At the ML-r2SCAN+U shifted to the HSE06 gap level, tetragonal LaSF$_{4}$ in P4/nbm, No. 125 shows a refractive index along the c axis at 589 nm of 1.73.

At the ML-r2SCAN shifted to the HSE06 gap level, BaHf(BO3)2 in R-3 shows a refractive index along the c axis at 589 nm of 1.72.

According to ML-r2SCAN+U shifted to the HSE06 gap, trigonal RbYMo$_{2}$O$_{8}$ in P$\bar{3}$m1, No. 164 has a refractive index along the c axis at 589 nm of 1.82.

At the ML-r2SCAN+rVV10 shifted to the HSE06 gap level, Rb2KScSb2 in Ibam shows a refractive index along the c axis at 589 nm of 3.32.

According to ML-r2SCAN+U shifted to the HSE06 gap, monoclinic HfVO$_{4}$ in C2, No. 5 has a refractive index along the c axis at 589 nm of 2.37.

According to ML-r2SCAN shifted to the HSE06 gap, CsNb(PO4)2 in P-3 has a refractive index along the c axis at 589 nm of 1.79.

At the ML-r2SCAN shifted to the HSE06 gap level, tetragonal Cs$_{2}$ScF$_{5}$ in P4/mmm, No. 123 shows a refractive index along the c axis at 589 nm of 1.45.

At the ML-r2SCAN shifted to the HSE06 gap level, rhombohedral Cs$_{3}$(B$_{12}$H$_{12}$)Cl in R$\bar{3}$m, No. 166 shows a refractive index along the c axis at 589 nm of 1.76.